Learned estimates of DFT results for possibly hypothetical materials:

- AlNbPd<sub>2</sub> (space group Fm-3m): ML-r²SCAN modulus of rigidity 28.5 GPa
- SnAlAgSe<sub>4</sub> (space group I-4): ML-r²SCAN+rVV10 (remark: without LO-TO splitting) highest Γ-point phonon frequency 361 1/cm